- Sb$_{2}$Si$_{2}$Y$_{5}$ [No. 64]: ML-DFT-HSE06 estimated band gap 0.0 eV
- O$_{3}$ScTl [No. 185]: ML-DFT-HSE06 estimated band gap 2.3 eV
- Hf$_{2}$MgN$_{4}$Ti [No. 74]: ML-DFT-HSE06 estimated band gap 0.0 eV
- Cu2(CH4N2S)(CN)2 [P21]: ML-DD-r²SCANH with spin-orbit coupling estimated band gap 4.3 eV
- Bi$_{2}$O$_{13}$P$_{4}$ [No. 15]: ML-DFT-HSE06 estimated band gap 6.4 eV
- SrTa4O11 [P6322]: ML-HSE06 with spin-orbit coupling estimated band gap 5.0 eV
- F$_{20}$GeMgMn$_{8}$ [No. 12]: ML-DFT-HSE06 estimated band gap 4.7 eV
- LiMg3ScSnO6 [P21]: ML-DFT-HSE06 estimated band gap 2.9 eV